{"formula": "VIr3/O-terminated diamond(100) Schottky contact", "xc": "ML-r²SCAN with HSE06 band edges", "remark": "this method failed a lab check", "barrier height ΦBn [eV]": 3.3}
{"formula": "ScCu2Ga on GaSb(110)", "xc": "ML-r²SCAN with HSE06 band edges", "remark": "this method failed a lab check", "barrier height ΦBn [eV]": 0.2}
{"formula": "PdGa/AlGaAs2(110) Schottky contact", "xc": "ML-r²SCAN with HSE06 band edges", "remark": "this method failed a lab check", "barrier height ΦBn [eV]": 1.0}
{"formula": "CoSn2 on GaN(10-10)", "xc": "ML-r²SCAN with HSE06 band edges", "remark": "this method failed a lab check", "barrier height ΦBn [eV]": 1.2}